{"compound": "BiGa₂InSe₆", "space_group": "C2/c", "method": "ML-r2SCAN+rVV10", "conduction-band effective mass [m0]": 0.37}
{"compound": "CaP₃Rb₃S₁₁Sn", "space_group": "P1̄", "method": "ML-DFT-r2SCAN", "conduction-band effective mass [m0]": 1.65}
{"compound": "LaN₇W₂Y₂", "space_group": "Cmc2₁", "method": "ML-DFT-r2SCAN", "conduction-band effective mass [m0]": 0.88}
{"compound": "SrAgTaO4", "space_group": "Cmcm", "method": "ML-DFT-r2SCAN", "conduction-band effective mass [m0]": 0.52}
{"compound": "Ba₂Br₈CrRb", "space_group": "P2/m", "method": "ML-r2SCAN+U+rVV10", "conduction-band effective mass [m0]": 11.4}
{"compound": "Cs3MgIn3Cl8", "space_group": "R-3m", "method": "ML-r2SCAN+rVV10", "conduction-band effective mass [m0]": 0.71}
{"compound": "AuS₂Y", "space_group": "I4̄2d", "method": "ML-HSE06 with spin-orbit coupling where it matters, over all directions", "conduction-band effective mass [m0]": 0.29}
{"compound": "C₁₁H₂₀PPd", "space_group": "P1̄", "method": "ML-r2SCAN+rVV10", "conduction-band effective mass [m0]": 6.3}
{"compound": "AlBe₂LiTe₄", "space_group": "P1", "method": "ML-DFT-r2SCAN", "conduction-band effective mass [m0]": 0.45}
{"compound": "F₅Na₂Ni", "space_group": "Imm2", "method": "ML-DFT-r2SCAN", "conduction-band effective mass [m0]": 5.1}
{"compound": "S₃Sr₂Zn", "space_group": "P3̄m1", "method": "ML-r2SCAN+rVV10", "conduction-band effective mass [m0]": 0.40}
{"compound": "CuGaS₃Zn", "space_group": "C222", "method": "ML-DFT-r2SCAN", "conduction-band effective mass [m0]": 0.200}
{"compound": "CsF₄RbTl₂", "space_group": "P2/m", "method": "ML-DFT-r2SCAN", "conduction-band effective mass [m0]": 0.57}
{"compound": "LaSiHg3BO7", "space_group": "Pmma", "method": "ML-DFT-r2SCAN", "conduction-band effective mass [m0]": 0.58}
{"compound": "Cl₆RhTlV", "space_group": "R3̄", "method": "ML-r2SCAN+U+rVV10", "conduction-band effective mass [m0]": 5.2}
{"compound": "N₈Te₄Th₃TiZr₄", "space_group": "P2₁/m", "method": "ML-DFT-r2SCAN", "conduction-band effective mass [m0]": 0.88}